Within ML-r2SCAN with HSE06 band edges, substitutional Br on the Se site in GeIrSe (P2$_1$, no. 4) (in the growth environment that most promotes this defect) (remark: further charges may be stable) is found to have a formation energy with the Fermi level at midgap of 1.4 eV.
Within ML-r2SCAN, a Ni$_2$Ag$_2$Cd(0 0 1) slab (Immm, no. 71) is found to have a work function of 4.2 eV.
Zr4Ag3Pt3Rh4 (P4mm) was studied in ML-r2SCAN, where its plasma frequency equals 3.6 eV.
Within ML-r2SCAN and r2SCAN+rVV10, Ga$_3$SnTe$_4$ (C2/m, no. 12) is found to have an electronic dielectric constant of 10.
Ibam Ba2ZnSb2(110) on P42/mnm TiO2(101) was studied in ML-r2SCAN+rVV10 with HSE06 band edges, where its valence band offset (film relative to the substrate) equals 3.1 eV.
Within ML-r2SCAN+rVV10 with HSE06 band edges, Ti(0001) on CaMoO4(112) (scheelite structure) is found to have an n-SBH of 0.6 eV.
melt-quenched amorphous TaSiO$_x$ (Ta:Si = 51:49) was studied in ML-r2SCAN (remark: a learned potential made the glass), where its static relative permittivity equals 9.
Within ML-r2SCAN+rVV10, amorphous Sn40Ni32Ge28 oxide (remark: a learned potential made the glass) is found to have an elastic modulus (E) of 104 GPa.
Within ML-r2SCAN, glassy Ta2O5-TiO2-SiO2-Al2O3 (29.1 mol% Ta2O5, 18.9 mol% SiO2 and 6.1 mol% Al2O3, balance TiO2) (remark: a learned potential made the glass) is found to have a ΔE$_f$ of -2.9 eV per atom.
KRuH$_3$ (P6$_3$/mmc, no. 194) was studied in ML-r2SCAN, where its predicted band gap equals 1.0 eV.
Within ML-r2SCAN+rVV10 with HSE06 band edges, MoSi$_2$N$_4$ monolayer on a PdBi$_2$ electrode (remark: this method failed a lab check) is found to have an n-SBH of 0.2 eV.
Within ML-r2SCAN+rVV10, monolayer TiS3 on NiSi2(110) is found to have a work of separation without relaxation of 0.6 J/m^2.
Sc$_6$Ga (R$\bar{3}$, no. 148) was studied in ML-r2SCAN, where its predicted band gap equals 0.0 eV.
Within ML-r2SCAN, LiZn2FeCo3Ag16 (R3m) is found to have an incompressibility of 104 GPa.
Within ML-r2SCAN+rVV10, Mg (0001) bonded to scheelite-type SrMoO$_4$ (001) (remark: this method failed a lab check) is found to have a work of separation (WoS) of 0.7 J/m^2.
GeSe (Pnma, no. 62) was studied in ML-r2SCAN, where its G-modulus equals 17 GPa.
Within ML-r2SCAN+rVV10, Rb$_2$PbHgCl$_4$ (C2/m, no. 12) is found to have a hole effective mass of 1.6 m₀.
CuMgV$_4$O$_{12}$ (C2, no. 5) was studied in ML-r2SCAN+U, where its hole effective mass equals 14 m₀.
The (103) surface of CsYIr4Si4 (P4/mmm) was studied in ML-r2SCAN, where its surface energy equals 1.3 J/m^2.
Within ML-r2SCAN, a Mg$_{14}$Hg$_3$Te$_2$Se$_{15}$(0 1 0) slab (P$\bar{1}$, no. 2) (from the bulk band edges) is found to have an ionisation energy of 5.8 eV.
Within ML-r2SCAN, GdYSe3 (Pnma) is found to have a heat of formation of -2.2 eV per atom.
AgCuPtS2 (Pmm2) was studied in ML-r2SCAN+rVV10, where its heat of formation equals -0.2 eV per atom.
a cubic NaCl (100)/cubic CaSe (100) stack was studied in ML-r2SCAN+rVV10 with HSE06 band edges, where its valence band offset (film relative to the substrate) equals -3.1 eV.
Within ML-r2SCAN, Cs$_3$AlP$_2$O$_8$ (P$\bar{3}$m1, no. 164) is found to have a static ε$_r$ of 9.
Tl$_2$SrO$_2$ (R$\bar{3}$m, no. 166) was studied in ML-r2SCAN+rVV10, where its G-modulus equals 19 GPa.
NiPt$_3$ (Cmmm, no. 65) was studied in ML-r2SCAN, where its average linear thermal expansion coefficient at room temperature equals 10 ppm/K.
The (110) surface of CS2 (Cmce) was studied in ML-r2SCAN+rVV10, where its surface energy equals 0.1 J/m^2.
Within ML-r2SCAN, Sr$_4$Fe$_2$O$_7$ (C222$_1$, no. 20) is found to have a conduction-band effective mass of 19 m₀.
Within an ML model of a dielectric-dependent hybrid + spin-orbit coupling, the interface of LaAlO$_3$ with CaSn$_{0.75}$Ge$_{0.25}$O$_3$, (001) orientation, at the in-plane lattice constant of K$_{0.5}$Ag$_{0.5}$NbO$_3$ (remark: this method failed a lab check) is found to have a conduction band offset (second layer relative to the first layer) of -1.3 eV.
Within ML-r2SCAN+rVV10, amorphous B78Mg19Al3 oxide (remark: a learned potential made the glass) is found to have a mass density (ρ) of 2.2 g/cm^3.
tetragonal MgH$_2$ (100)/cubic SrO (100) was studied in ML-r2SCAN+rVV10 (remark: this method failed a lab check), where its work of interfacial separation equals 0.5 J/m^2.
Within ML-r2SCAN, Rb$_3$Ba$_3$Ge$_{12}$Bi$_3$Sb$_2$ (P2$_1$/c, no. 14) is found to have an ion-clamped dielectric constant (r²SCAN) of 11.